compound & space group & case & method & remark & result \\
\hline
Mg3Zn2Bi2Ir4Au4 & P4/nmm, #129 & - & ML-HSE06 hybrid DFT & - & predicted energy gap 0.00 eV \\
amorphous SiO2/HfO2 with an oxide layer of 75% Li and 25% Mo & - & - & ML-r2SCAN meta-GGA & a learned potential made the glass; this method failed a lab check; the HfO2 is largely crystalline & shift in threshold voltage -0.866 V \\
CsSn5Cl11 & C2/m & - & ML-r²SCAN+rVV10 & - & m_e* 0.79 m0 \\
MgCu2/AlN(10-10) contact & - & - & ML-r2SCAN meta-GGA & - & specific interfacial energy 1.84 J/m² \\
amorphous Si68Al26Ti6 oxynitride with 33% N & - & - & an ML model of a learned potential & - & mass per unit volume 2.71 g cm⁻³ \\
Ba2Ni4GeP3 & P-4m2, #115 & - & ML-r2SCAN meta-GGA & - & rigidity modulus 43.8 GPa \\
Mg2Si3O8 & C2/m, #12 & (211) surface plane & ML-r2SCAN meta-GGA & - & surface energy 1.09 J/m² \\
SnSe(010) (Cmcm) covered by tetragonal Ba2ZnN2(110) & - & - & ML-r²SCAN+rVV10 & this method failed a lab check & interfacial work of separation 0.80 J/m² \\
C4H10AuO2PSe2 & Iba2, #45 & - & ML-r²SCAN+rVV10 & - & hole effective mass 1.03 m0 \\
face-centered cubic palladium & - & isolated Ag solute atom & ML-r2SCAN meta-GGA & - & dissolution energy from the elemental solute -0.01 eV \\
Sr2Sb2O2S3 & C2/m, #12 & - & ML-HSE06 hybrid DFT & - & clamped-ion dielectric permittivity ε(∞) 7.43 \\
amorphous B51Si49 oxynitride with 52% N & - & - & ML-r²SCAN+rVV10 & a learned potential made the glass & density (d) 2.30 g cm⁻³ \\
PbMn2 & C2/m, #12 & (20-1) surface plane & ML-r2SCAN meta-GGA & - & surface energy 0.63 J/m² \\
FeAl/AlGaSb2(110) contact & - & - & ML-r2SCAN meta-GGA & - & specific interfacial energy 1.05 J/m² \\
rhombohedral ZnCO3(10-14) covered by NaCl-type NaH(100) & - & - & ML-r²SCAN+rVV10 & this method failed a lab check & interfacial work of separation 0.56 J/m² \\
Cs3LaF6 & C2/m & - & ML-r2SCAN meta-GGA & - & hole effective mass 6.2 m0 \\
LuGaO3 & P63cm, #185 & - & ML-HSE06, on the structure from r²SCAN & - & HSE06 electronic dielectric constant 3.72 \\
Sr2TaCuO6 & P21/c, #14 & - & ML-HSE06, on the structure from r²SCAN+U & - & clamped-ion dielectric permittivity ε(∞) 6.09 \\
amorphous SiO2/HfO2 with a mixed-oxide dipole layer (75% Bi, 25% Sr) & - & - & ML-r2SCAN meta-GGA & a learned potential made the glass; this method failed a lab check; the HfO2 is largely crystalline & shift in threshold voltage -0.902 V \\
tetragonal CuAl2(101) deposited on cubic MgS(100), coincidence cell 2 & - & - & ML-r²SCAN+rVV10 with HSE06 band edges & this method failed a lab check & E_c − E_F at the interface 1.34 eV \\
NaLi2PO4 & Pmn21, #31 & - & ML-r2SCAN meta-GGA & - & static dielectric constant ε_0 5.51 \\
Ti5NbO12 & C2/m, #12 & - & ML-r²SCAN, quasi-harmonic to first order & - & average linear CTE at room temperature (r2SCAN) 9.6 ppm/°C \\
LaErAl3Pd7 & C2/m, #12 & - & ML-r2SCAN meta-GGA & - & Drude plasma energy ħΩ_p 3.79 eV \\
W(As) alloy at 400 K & - & - & ML-r2SCAN meta-GGA & - & ΔG_seg (bulk → GB) -1.90 eV \\
a-TiO2–SiO2–Ta2O5–GeO2 (59.7 mol% TiO2, 27.2 mol% SiO2, 4.7 mol% Ta2O5, 8.4 mol% GeO2) & - & - & ML-r²SCAN+rVV10 & a learned potential made the glass & Young's modulus E 87 GPa \\
Ca3SbTe2 & R-3m & - & ML-r²SCAN+rVV10, quasi-harmonic to first order & - & average linear CTE at room temperature (r2SCAN) 14.0 ppm/°C \\
Sr6Ta4Co6P6H4C5 & P4mm, #99 & - & ML-r2SCAN meta-GGA & - & bulk modulus 103 GPa \\
Li4LuCoSe4S3 & P-1 & - & ML-r2SCAN meta-GGA & - & rigidity modulus 23.8 GPa \\
a-Hf13Te49Se38 (at.%) & - & - & ML-r²SCAN with HSE06's shift & a learned potential made the glass; this method failed a lab check & predicted Tauc gap 0.86 eV \\
MnIr14Zr & P4/mmm, #123 & - & ML-r2SCAN meta-GGA & - & predicted energy gap 0.00 eV \\
cubic Si(110) covered by triclinic Te3SeO8(001) & - & - & ML-r²SCAN+rVV10 & this method failed a lab check & interfacial work of separation 1.23 J/m² \\
NaBaAsSe3 & C2 & - & ML-r²SCANh & - & formation energy -1.25 eV/atom \\